These calculated values have been blurred a little, so none is exact

w-AlN, nearest-neighbor Ca_Al–Ca_Al pair; approximate HSE; trap level Et − Ev (0/−): 1.27 eV
rhombohedral perovskite AlLaO3, nearest-neighbor N_O–Sr_La pair; approximate HSE (remark: N_O–Sr_La(+5) may not be converged); trap level Et − Ev (5+/3+): 0.79 eV
β-Ga2O3 (C2/m), nearest-neighbor N_O–S_O pair; approximate HSE (remark: N_O–S_O(+5) may not be converged; the host may rearrange around N_O–S_O(+5)); trap level Et − Ev (5+/3+): 0.88 eV
wurtzite ZnO (P63mc), S on O's site next to a vacancy of Zn; approximate HSE (remark: S_O–v_Zn can rearrange into a lower defect); trap level Et − Ev (0/2−): 1.5 eV
monoclinic HfO2 (P21/c), nearest-neighbor S_O–Sr_Hf pair; approximate HSE (remark: S_O–Sr_Hf(+4) may not be converged); trap level Et − Ev (4+/2+): 1.5 eV
ordered Hf0.5Zr0.5O2 (Pc), nearest-neighbor La_Hf–H_i pair, ordered alloy phase; approximate HSE; trap level Et − Ev (+/0): 0.07 eV
α-quartz SiO2 (P3221), Ge on Si's site next to Mg on Si's site; approximate HSE (remark: the host may rearrange around Ge_Si–Mg_Si(+2); the host may rearrange around Ge_Si–Mg_Si(+1)); trap level Et − Ev (2+/+): 0.68 eV
diamond cubic Si (Fd-3m), Al on Si's site next to S on Si's site; approximate HSE (remark: at or just beyond a band edge in HSE06); trap level Et − Ev (0/−): 1.09 eV
2H-S2W, nearest-neighbor Nb_W–Vac_W pair; approximate HSE (remark: Nb_W–v_W(-3) may not be converged); trap level Et − Ev (2−/3−): 1.47 eV
β-N4Si3, nearest-neighbor Hf_Si–Vac_Si pair; approximate HSE (remark: the host may rearrange around Hf_Si–v_Si(-1); the host may rearrange around Hf_Si–v_Si(-2); Hf_Si–v_Si can rearrange into a lower defect); trap level Et − Ev (−/2−): 2.04 eV
bixbyite In2O3 (Ia-3), nearest-neighbor Ge_In–Mg_In pair; approximate HSE; trap level Et − Ev (+/0): 0.51 eV
zircon-type HfO4Si, nearest-neighbor B_Si–Ti_Hf pair; approximate HSE (remark: the host may rearrange around B_Si–Ti_Hf(+1); the host may rearrange around B_Si–Ti_Hf(+2)); trap level Et − Ev (2+/+): 0.39 eV
alpha-Al2O3 (R-3c), La on Al's site next to a vacancy of Al; approximate HSE (remark: La_Al–v_Al(-3) may not be converged; La_Al–v_Al can rearrange into a lower defect); trap level Et − Ev (−/3−): 2.36 eV
cubic Sc2O3 (Ia-3), Al on Sc's site next to N on O's site; approximate HSE (remark: the host may rearrange around Al_Sc–N_O(+3)); trap level Et − Ev (4+/3+): 1.6 eV
4H-CSi, nearest-neighbor Ga_Si–Ge_Si pair; approximate HSE (remark: Ga_Si–Ge_Si(+1) may not be converged; at or just beyond a band edge in HSE06); trap level Et − Ev (+/0): -0.2 eV
monoclinic O2Zr, nearest-neighbor Ta_Zr–H_i pair; approximate HSE; trap level Et − Ev (0/−): 4.81 eV
MgO (magnesium oxide) (Fm-3m), nearest-neighbor Na_Mg–Ti_Mg pair; approximate HSE; trap level Et − Ev (0/−): 5.26 eV
InGaZnO4 (indium gallium zinc oxide) (P2/m), nearest-neighbor Mg_Zn–W_In pair, ordered alloy phase; approximate HSE; trap level Et − Ev (2+/+): 2.78 eV
zinc-blende AsGa, nearest-neighbor Zn_Ga–Vac_Ga pair; approximate HSE (remark: the host may rearrange around Zn_Ga–v_Ga(-1); Zn_Ga–v_Ga can rearrange into a lower defect); trap level Et − Ev (−/2−): 0.22 eV
cubic Y2O3 (Ia-3), Al on Y's site next to interstitial O; approximate HSE; trap level Et − Ev (0/2−): 2.52 eV
fluorite CaF2, nearest-neighbor La_Ca–La_Ca pair; approximate HSE; trap level Et − Ev (2+/+): 7.49 eV
wurtzite GaN (P63mc), Si on Ga's site next to a vacancy of N; approximate HSE (remark: Si_Ga–v_N(+4) may not be converged); trap level Et − Ev (4+/2+): 0.28 eV